Estimated by a model fitted to DFT

| Formula | Functional | Remark | Work of separation [J/m²] |
|---|---|---|---|
| Ag(100)/Sc5Si3(0001) | ML-r²SCAN+rVV10 | - | 2.3 |
| TmIn3(110)/MgAl2O4(110) | ML-r²SCAN+rVV10 | this method failed a lab check: work of separation | 1.4 |
| tetragonal GeO2(100)/CaMg2N2(0001) | ML-r²SCAN+rVV10 | - | 0.9 |
| P63/mmc Re(10-10) on I4/mmm OsAl2(001) | ML-r²SCAN+rVV10 | this method failed a lab check: work of separation | 3.8 |